Estimates from a network trained on simulations for possibly hypothetical materials:

ML-r²SCAN run on TiSn4Ru5 (C2/m), (110) face finished: surface energy = 1.4 J/m2
ML-r²SCAN+rVV10 run on glassy Ge52Te48 (remark: a learned potential made the glass) finished: density = 5.5 g/cm³
ML-r²SCAN run on glassy 85.2SiO2-6.6Y2O3-5.5SrO-2.7La2O3 (mol%) (remark: a learned potential made the glass) finished: formation energy = -3.1 eV/atom
ML-r²SCAN+rVV10 run on SrSe(100) [Fm-3m] covered by Y2C(0001) [R-3m], lattice match 2 (remark: this method failed a lab check) finished: work of separation = 0.7 J/m²
ML-r²SCAN with HSE06's shift run on glassy Ta22Sb78 (remark: a learned potential made the glass; this method failed a lab check) finished: estimated Tauc gap = 1.1 eV
ML-r²SCAN run on IrZr7O16 (C2) (remark: without LO-TO splitting) finished: top optical phonon = 755 cm-1
ML-HSE06+D3 run on Bi2Ge2S5 (P-3m1), neutral S vacancy, S-rich finished: defect formation energy = 1.5 eV
ML-r²SCAN+U run on AuV2O6 (C2/c) finished: estimated band gap = 0.5 eV
ML-r²SCAN+rVV10 with HSE06 band edges run on In(110) [I4/mmm] contact to SmSF(001) [P4/nmm] (remark: this method failed a lab check; 4f levels left out) finished: electron barrier = -0.2 eV
an ML model of a dielectric-dependent hybrid + SOC run on KTaO3/PbHf0.75Ti0.25O3 interface, coherently strained to (001)-oriented CaZrO3 (remark: this method failed a lab check) finished: hole barrier from the first layer into the second = -1.0 eV
ML-r²SCAN+rVV10 run on glassy 78Al2O3-22Ta2O5 (mol%) (remark: a learned potential made the glass) finished: Young's modulus = 143 GPa
ML-r²SCAN run on tantalum metal (Im-3m), dilute Sb dopant finished: heat of solution from its element = -0.5 eV
ML-r²SCAN+rVV10 with HSE06 band edges run on KAgTe (Pnma), K-on-Ag antisite defect (K_Ag), in the growth that favours it most (remark: further charges may be stable) finished: formation energy with Fermi level in mid gap = 0.9 eV
ML-r²SCAN run on Ba2TiV5O12 (P21) finished: shear modulus = 54 GPa
ML-r²SCAN run on Sr2Cu2US5 (C2/m), at 300 K finished: isotopically pure lattice thermal conductivity = 2.0 W/(m K)
ML-HSE06 + SOC run on Hg0.375Cd0.625S/ZnSe0.5Te0.5 on InP(001) (remark: this method failed a lab check) finished: electron barrier from the first layer into the second = 1.4 eV
ML-r²SCAN+rVV10 with HSE06 band edges run on Zn(0001)/1L-MoSe2 contact (remark: this method failed a lab check) finished: electron barrier = 0.6 eV
ML-r²SCAN+U run on NiCaO2 (P21), (10-1) face finished: ionization energy = 4.0 eV
ML-r²SCAN+D3 run on glassy As47Sb6Si6S41 (remark: a learned potential made the glass) finished: estimated gap without tail states = 1.7 eV
ML-r²SCAN run on In2GaP3 (I-4m2), (118) face finished: surface energy = 0.8 J/m2
ML-HSE06 with spin-orbit coupling where it matters, averaged at 300 K, over all directions run on cadmium thiogallate (I-4) finished: mean hole mass in HSE06 = 1.3 mₑ
ML-r²SCAN run on NaSiB6 (Cmce) finished: static permittivity = 10
ML-r²SCAN+rVV10 run on Ca16Bi31AsO64 (Cm) finished: mean electron mass = 0.8 m_e
ML-r²SCAN+rVV10 with HSE06 band edges run on RbAgTe (Pnma), Ag vacancy, in the growth that favours it most (remark: further charges may be stable) finished: formation energy with Fermi level in mid gap = -0.1 eV
ML-r²SCAN with HSE06 band edges run on Cu2BiAlSe4 (I-42m), Al-site Be (Be_Al), in the growth that favours it most (remark: further charges may be stable) finished: formation energy with Fermi level in mid gap = 0.0 eV
ML-r²SCAN with HSE06 band edges run on Zn2SeS (P3m1), Zn-site Co (Co_Zn) (remark: further charges may be stable) finished: transition level above valence band (+1/0) = 0.1 eV
ML-r²SCAN+U run on Al5O4(AsO4) (F-43m) finished: bulk modulus = 192 GPa
ML-r²SCAN+rVV10 run on glassy Si0.84Mg0.16O0.863N0.651 (remark: a learned potential made the glass) finished: formation energy = -2.1 eV/atom
ML-r²SCAN, quasi-harmonic to first order run on GaSn4Te8 (F-43m) finished: mean linear thermal expansion at 300 K by r2SCAN = 13 10⁻⁶/K
ML-r²SCAN+rVV10 with HSE06 band edges run on Cu3Au(111) deposited on Zr-terminated SrZrO3(010) (orthorhombic perovskite type) finished: electron barrier = 2.2 eV
ML-HSE run on C6H5K2LiO7 (P-1), O-site N (N_O) (remark: further charges may be stable) finished: transition level above valence band (+1/0) = 2.4 eV
ML-DD-r²SCANH with spin-orbit coupling run on CsAgZnSiO4 (Pc) finished: estimated band gap = 5.0 eV